Learned estimates of DFT results for possibly hypothetical materials:

compound  space group  method  remark  result
NaMgBi  P4/nmm  ML-r²SCAN+rVV10  -  predicted band gap 0.74 eV
film of CsCl-type YAg(110) on tetragonal Ba$_3$SiO$_5$(001)  -  ML-r²SCAN+rVV10 with HSE06 band edges  this method failed a lab check  n-SBH 1.95 eV
Ba5(O2)(NbO4)3  P63/m  ML-r²SCAN  -  shear modulus 33.2 GPa
PdW on amorphous HfO2  -  ML-r²SCAN  a learned potential made the glass; this method failed a lab check  Φ$_m$,eff 4.29 eV